Wherever a method is named below, the value is a machine-learned estimate of what it would give, not a calculation or measurement. Some random noise has been added.

At the surrogate DFT (r2SCAN) level, the best-site segregation energy (interface minus semiconductor interior) for vanadium at an interstitial site where V3Ir meets Si(100) (remark: an idealized interface) is about -2.8 eV.
As for substitutional Sn on the Si site at the Si(111) face beneath a layer of Lu3Si5 (remark: an idealized interface), the bulk-to-interface transfer energy (dopant energy at the best interface site minus that in the semiconductor) with surrogate DFT (r2SCAN) comes out at -0.6 eV.
Going by surrogate DFT (r2SCAN), the dopant segregation energy (positive if the dopant prefers the semiconductor interior to every interface site) for Ti on SiGe(100) with the Co_i defect at the interface (remark: an idealized interface) should be about -2.2 eV.
The surrogate DFT (r2SCAN) interfacial segregation energy (energy at the preferred interface site, taking the semiconductor interior as zero) for interstitial Hf at the buried interface of ZrGe-covered Si(100) (remark: an idealized interface) is -3.28 eV.
In the case of the Au interstitial at the interface that Si(110) forms with Ta5B6 (remark: an idealized interface), the segregation energy (dopant energy at the best interface site minus that inside the semiconductor) from surrogate DFT (r2SCAN) is -2.58 eV.
Entry for Ge substituting for Si at the junction of V4As3 and Si(111) (remark: an idealized interface): surrogate DFT (r2SCAN) segregation energy (final minus initial energy as the dopant leaves the semiconductor interior for the best interface site) = about 0.04 eV.
The short answer is that the surrogate DFT (r2SCAN) segregation energy for substitutional P on the Si site at the interface of Sr on Si(100) (remark: an idealized interface) is about -1.2 eV.
The short answer is that the surrogate DFT (r2SCAN) best-site segregation energy for C on the Si sublattice at the junction of HfRh3 and Si(111) (remark: an idealized interface) is -0.6 eV.
Estimated bulk-to-interface segregation energy for one Li atom in an interstitial position in the interfacial region of HfRu/Si(100) (remark: an idealized interface) (surrogate DFT (r2SCAN)): -0.64 eV.
Modelling the Ni2Ge (Co2Si type)/Ge(110) heterointerface hosting substitutional In (remark: an idealized interface) with surrogate DFT (r2SCAN), one finds that the bulk-to-interface transfer energy (dopant energy at the best interface site minus that in the semiconductor) is -0.7 eV.
For reference, the surrogate DFT (r2SCAN) segregation energy (final minus initial energy as the dopant leaves the semiconductor interior for the best interface site) for the Mn interstitial at the buried interface of Zr5Ge3-covered SiGe(100) (remark: an idealized interface) is -2.96 eV.
Evaluating the best-site segregation energy (interface minus semiconductor interior) for HfGe (FeB type) on Si(111) with interstitial Al at the interface (remark: an idealized interface) with surrogate DFT (r2SCAN) gives -1.9 eV.
In the case of an interstitial B atom where PtSi meets Ge(110) (remark: an idealized interface), the interface segregation energy from surrogate DFT (r2SCAN) is -2.5 eV.
Note that the surrogate DFT (r2SCAN) best-site segregation energy for C at a site normally held by Si at the interface that Si(111) forms with TiNi2Ga (remark: an idealized interface) is 0.7 eV.
